Formula  Symmetry  Functional  Remark  Highest phonon wavenumber at q = 0 (without LO–TO splitting) [1/cm]
InAs3O9  Cc  ML-DFT-r2SCAN  without LO-TO splitting  1002